Estimates from a network trained on simulations (not simulated directly)

Ru on a 3C-SiC(100) substrate by ML-r2SCAN with HSE06 band edges (remark: this method failed a lab check) -> electron barrier height 0.66 eV
Pu2BiNa3S6 in No. 12 by ML-r2SCANh -> ε(0) 18.3
Pd5KAs3 in No. 63 by ML-r2SCAN meta-GGA -> modulus of rigidity 30.7 GPa
Ba2Rh3Ir3Ni4 in P2/m, (10-1) surface by ML-r2SCAN meta-GGA -> E_surf 1.32 J/m^2
MoSSe monolayer (Se side down)/Ru(10-10) by ML-r2SCAN+rVV10 with HSE06 band edges (remark: this method failed a lab check) -> electron barrier height 0.96 eV
a-As51Sb12Te22Se15 (at.%) by ML-r2SCAN+rVV10 (remark: a learned potential made the glass) -> formation energy per atom 0.06 eV/atom
Au2CaF8 (011) surface in No. 14, from the bulk band edges by ML-r2SCAN meta-GGA -> ionization potential 9.31 eV
kesterite-type SnZnCu2S4, iridium dopant on a tin site by ML-r2SCAN with HSE06 band edges (remark: further charges may be stable) -> donor level (+/0) above E_v 0.48 eV